Calculated results with some random noise added

When B on C's site next to Ga on Si's site in 4H-SiC is calculated with approximate HSE06 (remark: B_C–Ga_Si(+4) can rearrange into a lower defect; B_C–Ga_Si(+4) may not be converged; at or just beyond a band edge in HSE06), the transition level above valence band (+4/0) is 0.01 eV.
When barium at a hafnium site next to yttrium substituting for hafnium in monoclinic HfO2 (space group P21/c) is calculated with approximate HSE06 (remark: Ba_Hf–Y_Hf(-1) has rearranged away from the named sites; the host may rearrange around Ba_Hf–Y_Hf(-1); the host may rearrange around Ba_Hf(0)), the pair binding energy at total charge -1 is 0.25 eV.
When La on the Zr sublattice next to the F_i defect in monoclinic ZrO2 is calculated with approximate HSE06 (remark: the host may rearrange around La_Zr–F_i(0); the host may rearrange around F_i(0); F_i can rearrange into a lower defect), the binding energy (positive if they attract) (between neutral defects) is 2.22 eV.
When a missing Al atom beside a B atom occupying an Al site in wurtzite AlN is calculated with approximate HSE06 (remark: B_Al–v_Al can rearrange into a lower defect; v_Al can rearrange into a lower defect), the complex binding energy with E_F at the conduction band's bottom is 0.57 eV.
We ran approximate HSE06 on Al in place of one Si atom next to a Ga_Si substitution in diamond cubic Si and found that its binding energy (attraction positive) for Al_Si(-1) + Ga_Si(-1) + h⁺ → Al_Si–Ga_Si(-1) is 0.18 eV.
We ran approximate HSE06 on Ga on Al's site next to a vacancy of Al in α-Al2O3 (remark: Ga_Al–v_Al can rearrange into a lower defect) and found that its -1/-2 charge-state transition energy above the VBM is 2.06 eV.
When a complex of Mn on the Ga site and interstitial H in wurtzite GaN is calculated with approximate HSE06, the energy released by the reaction Mn_Ga(0) + H_i(+1) → Mn_Ga–H_i(+1) is 0.8 eV.
We ran approximate HSE06 on a complex of Ti substituting for Si and a missing Si atom in beta-Si3N4 (space group P63/m) (remark: the host may rearrange around Ti_Si–v_Si(-2); Ti_Si–v_Si(-4) may not be converged; Ti_Si–v_Si can rearrange into a lower defect) and found that its transition level above valence band (-2/-4) is 1.89 eV.
When the nearest-neighbour pair of the C-on-O substitution and the Ga_i defect in β-Ga2O3 is calculated with approximate HSE06 (remark: C_O–Ga_i(+7) may not be converged), the pair binding energy (C_O(+4) + Ga_i(+3) → C_O–Ga_i(+7)) is -2.65 eV.